Estimates for ideal, clean interfaces

Task: estimate the estimated r2SCAN+rVV10 result for NaLuS2(10-14) (R-3m) grown on MgAl2O4(100) (Fd-3m).
Answer: work of separation 1.5 J/m²